Machine-learning estimates, not calculations

1. NaInSe₂(011̄2) [R3̄m] deposited on Ag₂O₃(110) [Fdd2]: ML-predicted r²SCAN+rVV10 work of separation 2.5 J/m²
2. Rh₂P(110) [Fm3̄m] deposited on Sr₂Ru₃O₁₀(100) [C2/m]: ML-predicted r²SCAN+rVV10 work of separation 1.42 J/m²
3. Si(100) [Fd3̄m] deposited on RbI(110) [Fm3̄m]: ML-predicted r²SCAN+rVV10 work of separation 0.37 J/m²
4. Pd(100) [Fm3̄m] deposited on AgScSe₂(101̄2) [P3̄m1]: ML-predicted r²SCAN+rVV10 (remark: this method failed a lab check: work of separation) work of separation 2.01 J/m²
5. ThN(100) [Fm3̄m] deposited on RuAl(111) [Pm3̄m]: ML-predicted r²SCAN+rVV10 work of separation 3.86 J/m²
6. P42/mnm RuO2(101) on Fm-3m PaN(100): ML-predicted r²SCAN+rVV10 work of separation 4.57 J/m²
7. SiC(110) [F4̄3m] deposited on HfPdSn(100) [F4̄3m]: ML-predicted r²SCAN+rVV10 work of separation 2.4 J/m²
8. Pm-3m CoAl(110) on Pnma CaSnO3(100): ML-predicted r²SCAN+rVV10 (remark: this method failed a lab check: work of separation) work of separation 2.44 J/m²
9. P63/mmc Nb2AlC(0001) on P4/mmm BaNb7O9(001): ML-predicted r²SCAN+rVV10 work of separation 2.25 J/m²
10. P63/mcm Ti5Si3(10-10) on P63/mmc NbSe2(0001): ML-predicted r²SCAN+rVV10 work of separation 2.83 J/m²
11. YNi₂(110) [Fd3̄m] deposited on Pt₂Ge₃(100) [Pnma]: ML-predicted r²SCAN+rVV10 work of separation 3.5 J/m²
12. Pbam Bi2Al4O9(100) on Pnma PrScO3(001): ML-predicted r²SCAN+rVV10 work of separation 0.91 J/m²
13. Cmcm ScGe(010) on F-43m CuBr(110): ML-predicted r²SCAN+rVV10 (remark: this method failed a lab check: work of separation) work of separation 1.12 J/m²
14. NbAs(103) [I4₁md] deposited on CaSO₄(001) [Cmcm]: ML-predicted r²SCAN+rVV10 (remark: this method failed a lab check: work of separation) work of separation 0.32 J/m²
15. I4/mmm In(001) on I41/amd Mo2N(001): ML-predicted r²SCAN+rVV10 work of separation 2.17 J/m²
16. YH₂(111) [Fm3̄m] deposited on MgO₂H₂(0001) [P3̄m1]: ML-predicted r²SCAN+rVV10 (remark: this method failed a lab check: work of separation) work of separation 0.36 J/m²
17. P63/mmc LiNbO2(0001) on Pnna BiNbO4(100): ML-predicted r²SCAN+rVV10 work of separation 1.14 J/m²
18. BaS₃(100) [P4̄2₁m] deposited on BeO(112̄0) [P6₃mc]: ML-predicted r²SCAN+rVV10 work of separation 0.36 J/m²
19. WC(101̄0) [P6̄m2] deposited on LaCu₂(101̄0) [P6/mmm]: ML-predicted r²SCAN+rVV10 work of separation 3.8 J/m²
20. LaZn(110) [Pm3̄m] deposited on YGe(001) [Cmcm]: ML-predicted r²SCAN+rVV10 work of separation 1.92 J/m²
21. MoTe₂(001) [P2₁/m] deposited on BaAu₂O₄(112) [I4₁/a]: ML-predicted r²SCAN+rVV10 (remark: this method failed a lab check: work of separation) work of separation 1.07 J/m²
22. Rh(001)/PtSi(011) (MnP structure): ML-predicted r²SCAN+rVV10 (remark: this method has passed no lab check, and failed one on pairs that react) work of separation 4.25 J/m²
23. Pm-3n V3Sb(100) on P3221 CaIr2P2(10-10): ML-predicted r²SCAN+rVV10 (remark: this method failed a lab check: work of separation) work of separation 2.91 J/m²
24. Fm-3m Co2MnSn(100) on P4/nmm CaHCl(001): ML-predicted r²SCAN+rVV10 (remark: this method failed a lab check: work of separation) work of separation 0.6 J/m²